Surrogate-model predictions

Pm-3m YPd3(100) on an I-43m Ca4Al6O13(100) substrate was studied in ML-r²SCAN+rVV10 (remark: this method failed a lab check: work of separation), where its work of interfacial separation equals 1.6 J/m2.

Within ML-r²SCAN+rVV10, Fddd TiGe2(111) on a P4/nmm ZrSiS(001) substrate is found to have a work of interfacial separation of 0.5 J/m2.

Within ML-r²SCAN+rVV10, K(110) on MgAl2O4(001) (spinel structure) (remark: this method failed a lab check: a work of adhesion's change between two substrates) is found to have a work of separation (WoS) of 0.3 J/m2.

Within ML-r²SCAN+rVV10, P6_3/mmc Ta2AlC(0001) on an I4/mcm Ir3Si(001) substrate is found to have a work of interfacial separation of 7 J/m2.

Within ML-r²SCAN+rVV10, P63/mmc Ru(10-11) on Pm-3m TiIr3(111) is found to have a work of interfacial separation of 5.8 J/m2.

Im-3m Li(110) on a P6_3/mmc Ti3AlC2(0001) substrate was studied in ML-r²SCAN+rVV10, where its work of interfacial separation equals 1.9 J/m2.

Pnma PdSi(101) on a Fm-3m TaN(100) substrate was studied in ML-r²SCAN+rVV10, where its work of interfacial separation equals 2.1 J/m2.

Within ML-r²SCAN+rVV10, Fm-3m LuS(100) on I4/mmm Sr2ZnN2(001) (remark: this method failed a lab check: work of separation) is found to have a work of interfacial separation of 2.2 J/m2.

Fm-3m Cu(111) on R-3m TlBiTe2(0001) was studied in ML-r²SCAN+rVV10 (remark: this method failed a lab check: work of separation), where its work of interfacial separation equals 0.8 J/m2.

Cmc2_1 MoP2(021) on a P6_3/mmc Ru2B3(10-12) substrate was studied in ML-r²SCAN+rVV10, where its work of interfacial separation equals 2.9 J/m2.

Tl(0001) in contact with B-terminated ScB2(11−21) was studied in ML-r²SCAN+rVV10 (remark: this method has passed no lab check, and failed one on pairs that react), where its work of separation (WoS) equals 1.4 J/m2.

P6/mmm ThNi2(10-10) on a Cmcm ScSi(010) substrate was studied in ML-r²SCAN+rVV10, where its work of interfacial separation equals 4.1 J/m2.

I41/a CaMoO4(001) on R-3c InF3(10-14) was studied in ML-r²SCAN+rVV10, where its work of interfacial separation equals 1.2 J/m2.

Within ML-r²SCAN+rVV10, Fm-3m Cu(111) on a P-62m Pd2Ge(10-10) substrate is found to have a work of interfacial separation of 2.9 J/m2.

Within ML-r²SCAN+rVV10, P63/mmc Os(10-11) on Pm-3m FeNi3(100) is found to have a work of interfacial separation of 6 J/m2.

Pm-3m Ni3Si(110) on C2/m Nb2Se(100) was studied in ML-r²SCAN+rVV10, where its work of interfacial separation equals 3.2 J/m2.

Pm-3m ThTe(100) on Im-3m Ra(110) was studied in ML-r²SCAN+rVV10, where its work of interfacial separation equals 1.2 J/m2.

Fm-3m Ag(110) on P63/mmc Li3P(0001) was studied in ML-r²SCAN+rVV10 (remark: this method failed a lab check: work of separation), where its work of interfacial separation equals 1 J/m2.

Pm-3m NbO(100) on a P6_422 TaSi2(0001) substrate was studied in ML-r²SCAN+rVV10, where its work of interfacial separation equals 4.2 J/m2.

Fd-3m YRh2(110) on Fddd Sc2S3(001) was studied in ML-r²SCAN+rVV10 (remark: this method failed a lab check: work of separation), where its work of interfacial separation equals 1.9 J/m2.

Pnma LaAsTe(100) on a P6_3mc CdSe(10-10) substrate was studied in ML-r²SCAN+rVV10, where its work of interfacial separation equals 0.8 J/m2.

P4/mmm MnPt(101) on a P6_3/mmc Nb2AlC(0001) substrate was studied in ML-r²SCAN+rVV10, where its work of interfacial separation equals 4.4 J/m2.

Pm-3n W(100) on a Fm-3m YP(100) substrate was studied in ML-r²SCAN+rVV10, where its work of interfacial separation equals 2.7 J/m2.

Fm-3m Co2MnAl(100) on a Pnma SrHfO3(010) substrate was studied in ML-r²SCAN+rVV10 (remark: this method failed a lab check: work of separation), where its work of interfacial separation equals 2.2 J/m2.

Within ML-r²SCAN+rVV10, I4_1/amd Mo2N(001) on an I4/mmm Rb2HgO2(001) substrate (remark: this method failed a lab check: work of separation) is found to have a work of interfacial separation of 0.4 J/m2.

P6/mmm MgB2(0001) on a P4_2/mnm MgF2(101) substrate was studied in ML-r²SCAN+rVV10 (remark: this method failed a lab check: work of separation), where its work of interfacial separation equals 0.7 J/m2.

Within ML-r²SCAN+rVV10, P6/mmm LaGa2(10-11) on a Fm-3m Ac(111) substrate is found to have a work of interfacial separation of 1.8 J/m2.

Within ML-r²SCAN+rVV10, P-4m2 Si3Ge(110) [diamond structure (100)] on a C2/m As2Te3(001) substrate is found to have a work of interfacial separation of 1.3 J/m2.

Within ML-r²SCAN+rVV10, P4_2/mnm IrO2(110) on a Pm-3m TiIr3(100) substrate is found to have a work of interfacial separation of 4.1 J/m2.

P63/mmc NiSb(10-10) on Pm-3m HfRu(100) was studied in ML-r²SCAN+rVV10, where its work of interfacial separation equals 2.9 J/m2.

Pm-3m CoAl(100) on an Ibam SiS2(010) substrate was studied in ML-r²SCAN+rVV10 (remark: this method failed a lab check: work of separation), where its work of interfacial separation equals 3.1 J/m2.

Within ML-r²SCAN+rVV10, Pm-3m RuAl(110) on a P4/mbm Nb3B2(100) substrate is found to have a work of interfacial separation of 4.9 J/m2.